Estimates for ideal, clean interfaces

film of ThSe(100) (Fm-3m) on LaYO3(100) (Pnma)
functional: surrogate r2SCAN+rVV10
remark: this method failed a lab check: work of separation
ideal work of separation: 1.1 J m-2

Ag(001)–CoSi(110) interface
functional: surrogate r2SCAN+rVV10
remark: this method has passed no lab check, and failed one on pairs that react
ideal work of separation: 2.1 J m-2

film of Cr(111) (Im-3m) on Nb3Au(111) (Pm-3n)
functional: surrogate r2SCAN+rVV10
ideal work of separation: 4.3 J m-2

film of AlAs(110) (F-43m) on Sr2TiO4(001) (I4/mmm)
functional: surrogate r2SCAN+rVV10
ideal work of separation: 1.1 J m-2

film of Tb(0001) (P6_3/mmc) on Na2Se(110) (Fm-3m)
functional: surrogate r2SCAN+rVV10
remark: this method failed a lab check: work of separation
ideal work of separation: 0.9 J m-2

film of CoSi(100) (P2_13) on TaC(100) (Fm-3m)
functional: surrogate r2SCAN+rVV10
ideal work of separation: 3 J m-2

film of LuMg(100) (Pm-3m) on CaHI(001) (P4/nmm)
functional: surrogate r2SCAN+rVV10
remark: this method failed a lab check: work of separation
ideal work of separation: 0.4 J m-2

film of ZrTe(10-10) (P-6m2) on K2S(111) (Fm-3m)
functional: surrogate r2SCAN+rVV10
remark: this method failed a lab check: work of separation
ideal work of separation: 0.2 J m-2